Properties predicted by machine learning.

ML-DFT-r2SCAN run on amorphous Ta93Ba7 oxide (remark: a learned potential made the glass) finished: low-frequency dielectric constant = 19.0
ML-DFT-r2SCAN run on amorphous Ni71Zn29 oxide (remark: a learned potential made the glass) finished: low-frequency dielectric constant = 12.7
ML-DFT-r2SCAN run on amorphous Mn38Al36Hf26 oxide (remark: a learned potential made the glass) finished: low-frequency dielectric constant = 12.8
ML-DFT-r2SCAN run on SiO2–Ta2O5–La2O3 glass (57.1 mol% SiO2, 23.6 mol% Ta2O5, 19.3 mol% La2O3) (remark: a learned potential made the glass) finished: low-frequency dielectric constant = 12.8
ML-DFT-r2SCAN run on ZrO2–SiO2–Al2O3 glass (50.5 mol% ZrO2, 44.2 mol% SiO2, 5.3 mol% Al2O3) (remark: a learned potential made the glass) finished: low-frequency dielectric constant = 11.2
ML-DFT-r2SCAN run on In2O3–SnO2–HfO2 glass (58.7 mol% In2O3, 20.6 mol% SnO2, 20.6 mol% HfO2) (remark: a learned potential made the glass) finished: low-frequency dielectric constant = 16.7
ML-DFT-r2SCAN run on Ge45Sb21Se34 glass (at.%) (remark: a learned potential made the glass) finished: low-frequency dielectric constant = 25.3
ML-DFT-r2SCAN run on amorphous Mo84Hf16 oxynitride with 8% N (remark: a learned potential made the glass) finished: low-frequency dielectric constant = 14.0